# Values estimated by a neural network for real and hypothetical materials

| crystal | symmetry | case | functional | remark | result |
|---|---|---|---|---|---|
| orthorhombic W2C (010)/trigonal IrGe4 (0001) | - | - | ML-r²SCAN+rVV10 | this method failed a lab check | interface separation energy 3.7 J/m² |
| monoclinic K3FeO3 (11-1) | C2/m | - | ML-r²SCAN+U | - | E_surf 0.4 J/m² |
| monolayer MoS2 supported on Cu3Au (111) | - | - | ML-r²SCAN+rVV10 | - | work of separation without relaxation 0.8 J/m² |
| amorphous Sn69Zn18Ti13 oxide | - | - | ML-r²SCAN+rVV10 | a learned potential made the glass | ρ 6.2 g/cm3 |
| rhombohedral PbNi2V2O8 | R-3 | - | ML-r²SCAN+U and HSE06 | - | low-frequency dielectric constant 17 |
| GeOCl homobilayer | - | - | ML-r²SCAN+rVV10 | this method failed a lab check | separation work 0.21 J/m² |
| melt-quenched amorphous niobium magnesium silicon oxide (Mg/(Nb+Mg+Si) = 0.46, Si/(Nb+Mg+Si) = 0.08) | - | - | ML-r²SCAN+rVV10 | a learned potential made the glass | E 97 GPa |
| monoclinic Sc2Ti2As3 (20-1) | C2/m | - | ML-DFT (r2SCAN) | - | work function 3.3 eV |
| Be8H6CuN8 | C2/c | - | ML-r²SCAN+rVV10 | - | predicted energy band gap 1.1 eV |
| orthorhombic RaSiO3 | Pnma | - | ML-r²SCAN+rVV10 | - | shear modulus μ 27 GPa |
| tetragonal Nb4GaGe | P4/mcc | V_Ga^0, Ga-rich conditions | ML-DFT (r2SCAN) | - | formation energy 3.1 eV |
| monoclinic CsLiYBr5 | C2/c | - | ML-r²SCAN+rVV10 | - | hole effective mass mh* 4 m_e |